Within ML-r2SCAN+rVV10, hafnium zirconium silicon oxide glass (Hf$_{0.77}$Zr$_{0.14}$Si$_{0.09}$O$_{2}$) (remark: a learned potential made the glass) is found to have a mass density of 8.32 g/cc. Ga$_{3}$Sb$_{2}$Si$_{4}$ in P$\bar{1}$ was studied in ML-r2SCAN+rVV10, where its B$_{0}$ equals 62 GPa. Within ML-DFT-r2SCAN, Li2Ti4O9 in P-3c1 is found to have a hole effective mass of 3.8 m0. A vacancy on the silver sublattice in Ag$_{2}$Al$_{2}$S$_{3}$Te in C2 was studied in ML-DFT-HSE06 (remark: further charges may be stable), where its transition level ε(0/-) measured from the VBM equals 0.28 eV.